- ordered W0.5Mo0.5S2 [#38], Nb atom occupying a Mo lattice site, at the defect's most favorable μ limit: ML-r2SCAN+rVV10 with HSE06 band edges (remark: further charges may be stable) E_form (E_F at midgap) -0.43 eV